These notes report only estimates from a machine-learned model of what the named methods would give, not calculations or measurements. Some random noise has been added.

According to ML-predicted hybrid DFT (HSE06), the binding energy (positive if they attract) (between neutral defects) for O on Sb's site next to Se on Sb's site in zinc-blende GaSb (F-43m) equals 0.66 eV.
For reference, the ML-predicted hybrid DFT (HSE06) binding energy (positive if they attract) (between neutral defects) for the phosphorus–rhenium complex (P$_\text{Te}$–Re$_\text{Cd}$) in cadmium telluride is 1.9 eV.
The entry for Mo on Ca's site next to interstitial Li in CaF2 (Fm-3m) records the ML-predicted hybrid DFT (HSE06) association energy (neutral pair from neutral constituents, positive = bound) as 1.0 eV.
The binding energy (positive if they attract) (between neutral defects) for a silicon atom occupying an oxygen lattice site neighboring tungsten at an interstitial site (Si_O–W_i) in antiferrodistortive strontium titanium trioxide, according to ML-predicted hybrid DFT (HSE06), is about 3.03 eV.
We report the ML-predicted hybrid DFT (HSE06) pairing energy for neutral defects (positive if bound) for the phosphorus–molybdenum complex (P_Sn–Mo_Sn) in α-SnO as about 0.3 eV.
ML-predicted hybrid DFT (HSE06) | a pair made of Zn replacing Zr and a Ni interstitial defect in monoclinic ZrO2 | binding energy of the complex for neutral defects (energy cost of separating the pair) | 5.3 eV
Our ML-predicted hybrid DFT (HSE06) estimate of the binding energy (positive if they attract) (between neutral defects) for the Ba<sub>Ge</sub>–Hf<sub>Ge</sub> complex in tetragonal germanium oxide is 0.39 eV.
The entry for Pd on Ga's site next to Ti on Ga's site in wurtzite GaN (P63mc) records the ML-predicted hybrid DFT (HSE06) binding energy (positive if bound) for neutral pair from neutral constituents as 1.21 eV.
ML-predicted hybrid DFT (HSE06) binding energy (positive if they attract) (between neutral defects) for a substitutional cobalt impurity at the zinc site paired with a substitutional nitrogen impurity at the oxygen site in wurtzite zinc oxide: 2.5 eV.
The binding energy (neutral pair from neutral constituents, positive if bound) that ML-predicted hybrid DFT (HSE06) assigns to the V_Sn-Be_Sn complex in tetragonal SnO is 0.68 eV.
In the ML-predicted hybrid DFT (HSE06) description of Ba on Ga's site next to interstitial F in CuAu-I ordered InGaAs2 (P-4m2, an ordered alloy), the binding energy (positive if they attract) (between neutral defects) is about 1.25 eV.
The ML-predicted hybrid DFT (HSE06) value of the E_bind (> 0 is attractive) for neutral defects for N-site Sr next to N-site Mg in sinoite (Si2N2O) is about 0.9 eV.
